Values estimated by a neural network for possibly hypothetical materials.

ML-r²SCAN + SOC gives orthorhombic Ca₂YBiTe₅ [Cmc2₁] a valence-band spin splitting of 40.9 meV. ML-r²SCAN + SOC predicts that rhombohedral K₃Sc₃TiS₈ [R-3m] has a valence-band spin splitting of 0.0 meV.